Neural-network predictions for real and hypothetical materials (not calculations):

Ta3PtBr4H3 in P3m1 | ML-DD-r2SCANH with spin-orbit coupling | DD-r2SCANH minimum direct gap minus fundamental gap 0.098 eV
MgZnO3 in R-3 | ML-r²SCAN | magnetization M 0.000 μB per atom